formula; space group; case; functional; remark; result
amorphous Al59Fe34Hf7 oxide; -; -; ML-r²SCAN+rVV10; a learned potential made the glass; ρ 4.44 g/cc
α-Th(111) deposited on orthorhombic InS(101); -; -; ML-r²SCAN+rVV10; this method failed a lab check; work of separation 2.52 J m⁻²
cubic KZnF3(110)/β-FeSi2(010); -; -; ML-r²SCAN+rVV10 with HSE06 band edges; -; band offset VBM(film) − VBM(substrate) -3.93 eV
Ca8H14ClNO; P21; -; ML-r²SCAN+rVV10; -; hole effective mass 4.8 m0
Ca5Pd4In; P4/mmm; -; ML-r²SCAN, from the Fermi surface; -; average plasma frequency ω_p 4.66 eV
hexagonal Cr2AlC(0001) deposited on tetragonal Cu2HgSiTe4(110); -; -; ML-r²SCAN+rVV10 with HSE06 band edges; this method failed a lab check; φ_Bn 0.34 eV
tungsten; Pm-3n; dilute Ru impurity; ML-r²SCAN; -; enthalpy of dissolution of the solute from its elemental form 0.11 eV
TlLaSe2; P63/mmc; Se hopping between interstitial positions, path: the easiest; ML-r²SCAN on a learned potential's paths; -; barrier height for migration 0.56 eV
K2Sr9ZnGe4S16; Cm; -; ML-r²SCAN; -; electronic contribution to the dielectric constant 4.82
Cu2SnSiSe4; Pmn21; (100) surface, from the bulk band edges; ML-r²SCAN; -; IP 5.03 eV
ZrO2 with a largely disordered Al3Ni metal gate, with 2 O/nm² at the interface; -; -; ML-r²SCAN; a learned potential made the glass; unrelaxed W_ad 2.87 J m⁻²
BeSiN2; Pmc21; -; ML-r²SCAN; -; κ_L (avg., isotopically pure, 300 K, r2SCAN-BTE) 222 W/m-K
orthorhombic LaAsTe(100)/hexagonal MoS2(0001); -; -; ML-r²SCAN+rVV10 with HSE06 band edges; -; band offset VBM(film) − VBM(substrate) 1.15 eV
interface of In0.125Al0.875N with GaN, pseudomorphic on GaN(10−10); -; -; ML-HSE06 + spin-orbit coupling; this method failed a lab check; band offset VBM(first layer) − VBM(second layer) -0.44 eV
Ba3Nb2O8; R-3m; neutral O vacancy, O-rich; ML-r²SCAN; -; formation enthalpy 5.86 eV
Rb3InS3(012); P21/c; -; ML-r²SCAN; -; IP 3.79 eV
C7H7N3O2S; P3; -; ML-r²SCAN+rVV10; -; electron effective mass 6.4 m0
interface of In0.875Ga0.125As with Hg0.375Mg0.625S0.4375Se0.5625, pseudomorphic on InP(001); -; -; ML-HSE06 + spin-orbit coupling; this method failed a lab check; band offset VBM(first layer) − VBM(second layer) 1.24 eV
RuSbP; P21/c; substitutional Ge on the P site (Ge_P); ML-HSE06; further charges may be stable; (0/+) charge transition level above the VBM 0.10 eV
chromium potassium sulfate; P-3; neutral vacant K site (Va_K), K-rich; ML-r²SCAN+U; -; formation enthalpy 5.94 eV
orthorhombic NbB(010) deposited on tetragonal TiAlN2(001) [rock salt (100)]; -; -; ML-r²SCAN+rVV10; this method failed a lab check; work of separation 3.69 J m⁻²
Dy2VFe2PO11; R3m; -; ML-r²SCAN+U; -; formation energy -2.75 eV/atom
C17H18FeO; I41/amd; -; ML-r²SCAN+rVV10; -; hole effective mass 25.0 m0
K2Li4BiSb; Pmm2; -; ML-r²SCAN+rVV10; -; hole effective mass 0.43 m0